compound & method & remark & electron barrier [eV] \\
\hline
P63/mcm Sc5Ge3(0001) on Ibam SiS2(010) & ML-r2SCAN+rVV10 with HSE06 band edges & this method failed a lab check & 1.39 \\